Learned estimates of DFT results for real and hypothetical materials

The (0 2 1) surface of orthorhombic Ca₂N₃V in Cmce, No. 64 (from the bulk band edges) was studied in ML-HSE06, where its ionisation energy equals 3.60 eV.
The (112̄0) surface of rhombohedral CdInSbSe in R3m, No. 160 (from the bulk band edges) was studied in ML-HSE06, where its ionisation energy equals 5.02 eV.
Within ML-HSE06, the (3 3 1) surface of cubic HoO₆Ra₂Sb in Fm3̄m, No. 225 (from the bulk band edges) (remark: 4f levels left out) is found to have an ionisation energy of 5.74 eV.
The (1 1 1) surface of monoclinic Ca₂CuO₃ in C2/m, No. 12 (from the bulk band edges) was studied in ML-r2SCAN+U, where its ionisation energy equals 4.04 eV.
Within ML-HSE06, the (001) surface of K2Li3FeO4 in P21/c (from the bulk band edges) is found to have an ionisation energy of 3.79 eV.
Within ML-r2SCAN, the (1 1 0) surface of orthorhombic MgP₂Si in Pna2₁, No. 33 (from the bulk band edges) is found to have an ionisation energy of 5.54 eV.
The (0 0 1) surface of tetragonal ordered Mg₀.₂₅Cd₀.₇₅S in I4̄2m, No. 121 (from the bulk band edges) was studied in ML-r2SCAN+rVV10, where its ionisation energy equals 6.06 eV.
Within ML-r2SCAN+rVV10, the (10-4) surface of Li5VO4 in P-1 (from the bulk band edges) is found to have an ionisation energy of 2.75 eV.
The (001) surface of Be2PtSe2O6 in C2 (from the bulk band edges) was studied in ML-r2SCAN, where its ionisation energy equals 5.55 eV.
The (1 3 1̄) surface of monoclinic B₄MgO₇ in C2/c, No. 15 (from the bulk band edges) was studied in ML-HSE06, where its ionisation energy equals 8.93 eV.
The (0 1 0) surface of triclinic O₅Sn₂Sr in P1̄, No. 2 (from the bulk band edges) was studied in ML-r2SCAN, where its ionisation energy equals 6.37 eV.
The (0 1 0) surface of orthorhombic AcCaLiS₃ in Cmcm, No. 63 (from the bulk band edges) was studied in ML-r2SCAN, where its ionisation energy equals 4.65 eV.
The (112̄2) surface of trigonal InLaO₆Te in P312, No. 149 (from the bulk band edges) was studied in ML-r2SCAN, where its ionisation energy equals 7.29 eV.
Within ML-HSE06, the (1 0 0) surface of orthorhombic InN₂NaRb₂ in Cmce, No. 64 (from the bulk band edges) is found to have an ionisation energy of 1.98 eV.
Within ML-r2SCAN, the (01-12) surface of LiSr3RuO6 in R-3c (from the bulk band edges) is found to have an ionisation energy of 2.94 eV.
Within ML-r2SCAN+rVV10, the (0 0 1) surface of orthorhombic AsLaSe in Pnma, No. 62 (from the bulk band edges) is found to have an ionisation energy of 4.94 eV.
The (0001) surface of rhombohedral AsCePSr in R3m, No. 160 (from the bulk band edges) was studied in ML-HSE06, where its ionisation energy equals 2.78 eV.
Within ML-r2SCAN+rVV10, the (1 0 0) surface of orthorhombic LiRbSe₃Th in Cmcm, No. 63 (from the bulk band edges) is found to have an ionisation energy of 5.25 eV.
The (1 1 0) surface of orthorhombic IrO₆Y₂ in P2₁2₁2₁, No. 19 (from the bulk band edges) was studied in ML-HSE06, where its ionisation energy equals 6.62 eV.
The (0 1 0) surface of monoclinic AgSTeY in Cc, No. 9 (from the bulk band edges) was studied in ML-HSE06, where its ionisation energy equals 5.52 eV.
Within ML-r2SCAN, the (1 0 1̄) surface of monoclinic AgO₈S₂Ti in C2/m, No. 12 (from the bulk band edges) is found to have an ionisation energy of 6.18 eV.
Within ML-HSE06, the (011̄5) surface of rhombohedral CeF₆Mo in R3̄, No. 148 (from the bulk band edges) is found to have an ionisation energy of 6.25 eV.
The (20-1) surface of PbTe2S6 in C2/m (from the bulk band edges) was studied in ML-HSE06, where its ionisation energy equals 5.92 eV.
The (1 0 0) surface of monoclinic AgCuF₆V in P2₁, No. 4 (from the bulk band edges) was studied in ML-r2SCAN+U, where its ionisation energy equals 6.25 eV.
Within ML-r2SCAN+rVV10, the (1 5 0) surface of orthorhombic AsSe₃Y in Cmc2₁, No. 36 (from the bulk band edges) is found to have an ionisation energy of 5.45 eV.
Within ML-HSE06, the (210) surface of AgZnPS4 in Pna21 (from the bulk band edges) is found to have an ionisation energy of 6.76 eV.
The (011̄2) surface of rhombohedral Ca₂CrInO₆ in R3̄c, No. 167 (from the bulk band edges) was studied in ML-r2SCAN, where its ionisation energy equals 4.87 eV.
Within ML-HSE06, the (1 1 0) surface of tetragonal As₂Te₃ in P4₂nm, No. 102 (from the bulk band edges) is found to have an ionisation energy of 4.99 eV.
The (1 0 1̄) surface of monoclinic F₁₂Sn₅ in P2₁/c, No. 14 (from the bulk band edges) was studied in ML-HSE06, where its ionisation energy equals 7.20 eV.
The (1 1 0) surface of monoclinic In₄P₂Sb₃Sc₃Te₃ in Cm, No. 8 (from the bulk band edges) was studied in ML-r2SCAN+rVV10, where its ionisation energy equals 4.70 eV.
Within ML-HSE06, the (1 0 1̄) surface of triclinic IInNa₆O₄ in P1, No. 1 (from the bulk band edges) is found to have an ionisation energy of 4.67 eV.
Within ML-HSE06, the (112̄2) surface of hexagonal Al₆CaMg₂O₁₂ in P6̄, No. 174 (from the bulk band edges) is found to have an ionisation energy of 7.67 eV.